These calculated values have been blurred a little, so none is exact.

The approximate DFT-r2SCAN value of the E_seg (from bulk Si) for Sn in place of Ge or Si at the interface of Si on Si0.75Ge0.25(001) (0.41×10¹⁴ per cm²) (remark: the alloy is an ordered stand-in) is about 0.0 eV.
The E_seg (from bulk Ge) obtained with approximate DFT-r2SCAN for Ge on (001)-oriented Si0.25Ge0.75 with Sb occupying Ge or Si lattice sites at the interface (1.59×10¹⁴ cm⁻²) (remark: the alloy is an ordered stand-in) is -0.1 eV.
System: substitutional Bi on Ge or Si sites at the Si0.5Ge0.5/Si(110) interface (1.19×10¹⁴ cm⁻²) (remark: the alloy is an ordered stand-in); functional: approximate DFT-HSE06; bulk-to-interface segregation energy ΔE_seg (Si0.5Ge0.5 bulk reference): -0.06 eV.
If you need the bulk-to-interface segregation energy ΔE_seg (In0.5Ga0.5P bulk reference) for Sb_As or Sb_P at the In0.5Ga0.5P/GaAs(001) interface (1.56×10¹⁴ cm⁻²), approximate DFT-r2SCAN gives about -0.15 eV.
Entry for N_As or N_P at the In0.5Ga0.5P/GaAs(001) interface (1.56×10¹⁴ cm⁻²): approximate DFT-r2SCAN bulk-to-interface segregation energy ΔE_seg (GaAs bulk reference) = about -0.2 eV.
